# Predictions of a model fitted to DFT for materials that may not exist

ML-r2SCAN+D4 predicts that AsNbV [Pnma] has a bulk modulus of 196 GPa.
ML-r2SCAN+rVV10 gives Sr(SH)$_{2}$·H$_{2}$S [Pmc2$_{1}$] a bulk modulus of 21.8 GPa.
ML-r2SCAN gives HfTa2Ru3 [P4/mmm] a bulk modulus of 242 GPa.
ML-r2SCAN predicts that Sr2MgPd4Ga3 [Fmmm] has a bulk modulus of 74 GPa.
ML-r2SCAN gives Si$_{2}$YZr$_{2}$ [I4/mmm] a bulk modulus of 108 GPa.
ML-r2SCAN predicts that PdRuZr$_{4}$ [P4/mmm] has a bulk modulus of 136 GPa.
ML-r2SCAN predicts that CoGe$_{2}$Ni$_{3}$ [P$\bar{1}$] has a bulk modulus of 180 GPa.
ML-r2SCAN predicts that Ca$_{2}$In$_{7}$Ni$_{12}$ [P$\bar{6}$] has a bulk modulus of 110 GPa.